Properties predicted by machine learning for real and hypothetical materials (not first-principles results)

With ML-r2SCAN meta-GGA, we obtain for amorphous Ni90Ta6Co4 (remark: a learned potential made the glass) an energy of formation of 0.06 eV atom⁻¹.
With ML-r2SCAN+rVV10, we obtain for amorphous Pb20Sb26Te54 (remark: a learned potential made the glass) an energy of formation of -0.09 eV atom⁻¹.
Calculations on amorphous Ge20As9Te18Se53 with ML-r2SCAN+rVV10 (remark: a learned potential made the glass) yield an energy of formation of -0.09 eV atom⁻¹.
Calculations on amorphous Fe75Ti8Co7P10 with ML-r2SCAN meta-GGA (remark: a learned potential made the glass) yield an energy of formation of -0.06 eV atom⁻¹.
Calculations on amorphous Si73H22O5 at 2.610 g/cm³ with ML-r2SCAN+rVV10 (remark: a learned potential made the glass) yield an energy of formation of 0.07 eV atom⁻¹.
Calculations on amorphous (SiO2)0.81(B2O3)0.095(Al2O3)0.095 with ML-r2SCAN+rVV10 (remark: a learned potential made the glass) yield an energy of formation of -2.92 eV atom⁻¹.
Calculations on amorphous Ge28Sb24Te39Se9 with ML-r2SCAN+rVV10 (remark: a learned potential made the glass) yield an energy of formation of 0.03 eV atom⁻¹.
Calculations on amorphous B48Si44Ca8 oxide with ML-r2SCAN+rVV10 (remark: a learned potential made the glass) yield an energy of formation of -2.80 eV atom⁻¹.